Surrogate-model predictions

According to surrogate HSE06, the C interstitial in the first coordination shell of an interstitial N atom in alpha-quartz SiO2 has a binding energy associated with C_i(+1) + N_i(0) → C_i–N_i(+1) of 3.98 eV.